Predictions of a model fitted to DFT for possibly hypothetical materials:

ML-HSE06 predicts that non-crystalline Ge11Si27Te40Se22 (at.%) (remark: a learned potential made the glass) has an estimated band gap excluding tail states of 1.88 eV. ML-r²SCAN gives La3Al2SnSb3Rh6 [Cm] a shear modulus of elasticity of 41.7 GPa.